According to ML-DFT-r2SCAN, Lu2WO6 (space group P2/c) (300 K) has a lattice thermal conductivity κ_L of 5.2 W m⁻¹ K⁻¹.

At the ML-r2SCAN+rVV10 level, Fr3VS4 (space group Pnma) shows an estimated ∂E_g/∂(ln V) of -0.02 eV.

According to ML-r2SCAN+rVV10 with HSE06 band edges, Na on Cd's site in BaSrCdTe3 (space group P-1) (in the growth that favours it most) (remark: further charges may be stable) has a defect formation energy of the 0 charge state for E_F at the valence band edge of 1.02 eV.

At the ML-DFT-r2SCAN level, La2Pt5B (space group I4mm) shows a Re ε_r at 633 nm wavelength of -0.2.